Machine-learning estimates, not calculations

crystal; theory; ideal work of separation [J m⁻²]
cubic BAs (110) on an orthorhombic Si2N2O (110) substrate; surrogate r2SCAN+rVV10; 1.76
tetragonal NbP (101) on a monoclinic Pt5Se4 (001) substrate; surrogate r2SCAN+rVV10; 1.8
cubic PrB6 (111) on a hexagonal Tc (0001) substrate; surrogate r2SCAN+rVV10; 3.14
B2 ErMg (110) on a tetragonal WB (001) substrate; surrogate r2SCAN+rVV10; 3.47